Machine-learning estimates (not first-principles results)

CdTe (space group F-43m), Ga interstitial by an ML model of the study of a defect (r²SCAN, against HSE06's band edges) (remark: further charges may be stable) => ΔHf of the defect at EF = E_VBM + Eg/2 in its most favorable growth limit 1.41 eV
Zn2TeS (space group Cm), Cr on Zn's site, in the growth that favours it most by ML-r²SCAN with HSE06 band edges (remark: further charges may be stable) => defect formation enthalpy with the Fermi energy at midgap 0.79 eV
In2NbO5 (space group P1), Nb on the In site, in the growth limit that most favours this defect by ML-r²SCAN with HSE06 band edges (remark: further charges may be stable) => defect formation enthalpy with the Fermi energy at midgap 0.03 eV
SrPb3S4 (space group R-3m), H interstitial by an ML model of the study of a defect (r²SCAN+rVV10, against HSE06's band edges) (remark: further charges may be stable) => ΔHf of the defect at EF = E_VBM + Eg/2 in its most favorable growth limit 1.52 eV